* HfN contact on GaSb(100): ML-r2SCAN interface energy 1.10 J/m²
* WB₂ contact on InP(110): ML-r2SCAN with HSE06 band edges (remark: this method failed a lab check) electron barrier 0.17 eV
* F₆Ge₂Mn (P2₁/c, #14), (010) facet, from the bulk band edges: ML-r2SCAN+U ionization potential 6.72 eV
* Ga2S3 (Cc), S vacancy: ML-r2SCAN+rVV10 with HSE06 band edges (remark: further charges may be stable) transition level above valence band (0/-1) 2.39 eV
* BaSe₃ (P4̄2₁m, #113), (301) facet: ML-r2SCAN surface energy 0.39 J/m2
* NdBO3 (Pnma): ML-r2SCAN, quasi-harmonic to first order mean linear thermal expansion at 300 K by r2SCAN 11.4 10⁻⁶/K
* O₅V₂ (Cc, #9): ML-r2SCAN electron effective mass 1.75 m_e
* Ag₄Ga₅Sc₂Sr₁₈ (I4/mmm, #139): ML-r2SCAN bulk modulus 22.9 GPa
* Al0.875Ga0.125As/Al0.6875Ga0.3125As on Al0.25Ga0.75As(110): ML-HSE06 + SOC (remark: this method failed a lab check) electron barrier from the first layer into the second 0.10 eV
* amorphous Ge24In20Sb7Se49: ML-r2SCAN (remark: a learned potential made the glass) static dielectric constant 25.1
* Co₂GaNi₄Sn (P4/mmm, #123), (112) facet: ML-RPBE adsorption energy of O by RPBE 0.24 eV
* Mo₂O₉Zn₃ (P2₁/m, #11), hydrogen interstitial: an ML model of the study of a defect (r2SCAN, against HSE06's band edges, with one trapped carrier's self-interaction removed) (remark: further charges may be stable) defect's formation energy in mid-gap, under the growth that favours it 0.54 eV
* amorphous As16Te46Si13Se25: ML-r2SCAN with HSE06's shift (remark: a learned potential made the glass; this method failed a lab check) estimated Tauc gap 0.97 eV
* bilayer Sb₂S₃: ML-r2SCAN+rVV10 (remark: this method failed a lab check) work of separation 0.291 J/m²
* Ca₃₂CuF₂H₂₂N₆S₄ (C2/m, #12): ML-r2SCAN+rVV10 formation energy -1.08 eV/atom
* R3m NiS(11-20) on Fm-3m SrO(100): ML-r2SCAN+rVV10 with HSE06 band edges (remark: this method failed a lab check) electron barrier 3.65 eV